Surrogate-model predictions for possibly hypothetical materials (not calculations):

We ran ML-DFT-HSE06 on Y15In32CoO72 (P3) and found that its predicted VBM–CBM gap is 3.54 eV.